These calculated values have been blurred a little, so none is exact

m-hafnium oxide, W-on-Hf substitution complexed with a Mg-on-Hf substitution; approximate HSE06; transition level above valence band (0/-1): 3.18 eV
wurtzite AlN [P63mc], Hf on Al's site next to O on N's site; approximate HSE06; transition level above valence band (0/-1): 5.29 eV
α-alumina [R-3c, no. 167], Zr-on-Al substitution complexed with an Y-on-Al substitution; approximate HSE06; transition level above valence band (+1/0): 5.64 eV
quartz (silica) [P3221, no. 154], C-on-Si substitution complexed with a C-on-Si substitution; approximate HSE06 (remark: the host may rearrange around C_Si–C_Si(-1); the host may rearrange around C_Si–C_Si(-2); some electrons of C_Si–C_Si(-2) may be the host's own); transition level above valence band (-1/-2): 6.79 eV
baddeleyite (zirconia), O vacancy complexed with an Y-on-Zr substitution; approximate HSE06 (remark: at or just beyond a band edge in HSE06); transition level above valence band (-1/-2): 5.06 eV
HfZrO4 [Pc], La on Zr's site next to a vacancy of O, an ordered alloy; approximate HSE06; transition level above valence band (0/-1): 4.5 eV
diamond cubic silicon [Fd-3m, no. 227], substitutional In complexed with substitutional Ga; approximate HSE06; transition level above valence band (-1/-2): 0.79 eV
4H-silicon carbide [P63mc, no. 186], Mg-on-Si substitution; approximate HSE06; transition level above valence band (+1/0): -0.06 eV
hexagonal germanium dioxide, Hf-on-Ge substitution complexed with an Al-on-Ge substitution; approximate HSE06; transition level above valence band (0/-1): 1.82 eV
wurtzite GaN [P63mc], Mg on Ga's site next to P on N's site; approximate HSE06 (remark: Mg_Ga–P_N can rearrange into a lower defect); transition level above valence band (0/-1): 0.65 eV